Surrogate-model predictions for possibly hypothetical materials:

Formula & Space group & Functional & Formation enthalpy [eV per atom] \\
\hline
MgInFe3Pd3 & Pmma & ML-DFT-r2SCAN & -0.24 \\